{"formula": "SiS2", "sg": "P21/c", "case": "point defect N_S", "xc": "ML-r²SCAN with HSE06 band edges", "remark": "further charges may be stable", "(1+/0) defect level above the top of the valence band [eV]": 0.70}
{"formula": "MnZrO4", "sg": "P2/m", "xc": "ML-r²SCAN+rVV10", "ΔH_f [eV atom⁻¹]": -2.80}
{"formula": "InCdPSe", "sg": "R3m", "case": "point defect Mg_In", "xc": "ML-HSE06", "remark": "further charges may be stable", "(0/1-) defect level above the top of the valence band [eV]": 0.03}
{"formula": "Cu3Ni2As5O15", "sg": "P4mm", "xc": "ML-r2SCAN", "m_h* [m₀]": 11.4}
{"formula": "Na(110)/Fe2P-structured Pd2Si(0001) interface", "xc": "ML-r²SCAN+rVV10", "remark": "this method failed a lab check", "work of separation W_sep [J m⁻²]": 1.52}
{"formula": "BP(100) on Mg3Sb2(10-11)", "xc": "ML-r²SCAN+rVV10 with HSE06 band edges", "valence band offset (BP relative to Mg3Sb2) [eV]": -0.33}
{"formula": "Cs2SiSb2", "sg": "Ibam", "xc": "ML-r2SCAN", "B_0 [GPa]": 14.3}
{"formula": "amorphous Fe66Si34 oxide", "xc": "ML-r2SCAN", "remark": "a learned potential made the glass", "total dielectric constant (electronic + ionic)": 9.2}
{"formula": "HgB2Rh2Se3", "sg": "Pmmm", "xc": "ML-r²SCAN+rVV10, quasi-harmonic to first order", "r2SCAN-calculated average linear thermal expansivity at T = 300 K [ppm/K]": 7.9}
{"formula": "Ca2SiS4", "sg": "Pnma", "case": "point defect N_S", "xc": "ML-r²SCAN with HSE06 band edges", "remark": "further charges may be stable", "(0/1-) defect level above the top of the valence band [eV]": 1.12}
{"formula": "ZnO(0001) covered by Sc3In", "xc": "ML-r²SCAN with HSE06 band edges", "remark": "this method failed a lab check", "n-type barrier height [eV]": -0.18}
{"formula": "amorphous ZrO2 with a crystalline TaSc overlayer, with 2 interfacial O atoms per nm²", "xc": "ML-r2SCAN", "remark": "a learned potential made the glass", "work of separation W_sep without relaxation [J m⁻²]": 4.72}